Estimates, from a fitted model

Table. ML-estimated melting point [kelvins].
O4W = 670
lutetium monoxide (LuO) = 2800
Cu2Mn11O4 = 1500
CdCu2GeLa4O10 = 1700
CNb7 = 2100
BiIPt (F-43m, No. 216) = 930
NS2 (I-42d, No. 122) = 380
AuSi = 960
C2Ru = 2000
PrTl = 1400
As3La = 1400
O9Si4 = 1500
AuC = 1100
AlYb2 = 1000
ZnIn5 = 400
Co2Cr = 1600
Cd2La = 1200
Cl6Gd3Pr = 1200
Br14Fe2Li4Sr3 = 790
BaGe2O5 = 1600
erbium niobate (ErNbO4) (Fm-3m, No. 225) = 2100
EuGaNi6O15Si3 = 1800
BaCaF4 = 1500
ClF5 = 160